ML estimates (not simulated directly)

Formula	Space group	Method	Estimated E_g^SOC [eV]
K3La2YTe6	C2/m	ML-HSE	1.90